| formula | symmetry | method | bulk modulus B0 [GPa] |
|---|---|---|---|
| Y3SbSe | C2/c | ML-r2SCAN meta-GGA | 63 |
| Ba3RhO5 | P4/ncc, no. 130 | ML-r2SCAN meta-GGA | 75 |